To the reader: each result here is what a machine-learned model estimates the named functional would give, not a calculation or measurement. Some random noise has been added.

Within surrogate HSE06, the pair dissociation energy (energy needed to split the neutral pair into isolated neutral defects) for substitutional Sn on the Si site next to an extra Hf atom between lattice sites in silicon comes to 0.5 eV.
The surrogate r2SCAN value of the best-site segregation energy (interface minus semiconductor interior) for interstitial Na placed at the amorphous HfO2-on-Si(001) interface (remark: an idealized interface; a learned potential made the glass) is -3.3 eV.
For Y substituting for Si paired with one Na atom in an interstitial position at nearest-neighbour distance in SiGe, surrogate HSE06 gives the binding energy (separated minus paired, all defects neutral) as about 1.8 eV.
Here the complex binding energy (sum of the two neutral formation energies minus that of the neutral pair) for a defect pair in SiGe, ordered as zinc blende (the real alloy is random) with interstitial Sc next to an interstitial B atom is given by surrogate HSE06 as 2.2 eV.
The value we adopt for the surrogate HSE06 defect binding energy (pair and separate parts all uncharged, positive means bound) of an extra Li atom between lattice sites with substitutional As on the B site as its nearest neighbour in BN (F-43m) is 1.28 eV.
Estimated binding energy (drop in energy from two distant neutral defects to one neutral pair) for the first-neighbour pair formed by Sb occupying one N site and one Ni atom in place of a host Al atom in AlN (P63mc) (surrogate HSE06): 3.8 eV.
The surrogate HSE06 data give the binding energy (energy released when two neutral defects form a neutral pair) for a defect pair in SiGe with the Pd interstitial next to an interstitial Zr atom as 1.25 eV.
For a system consisting of the nearest-neighbour pair of substitutional Si on the P site and S on the P sublattice in InP (F-43m), the surrogate HSE06 defect-pair binding energy (all species neutral, positive for attraction) is 1.57 eV.
With the surrogate r2SCAN+rVV10 functional, the work of separation for the interface between Co(0001) and Li3PO4(110) (lithiophosphate structure) containing O at a dose of 6.5e14 cm^-2 (remark: this method failed a lab check: a work of adhesion's change between two substrates) works out to 0.6 J/m².
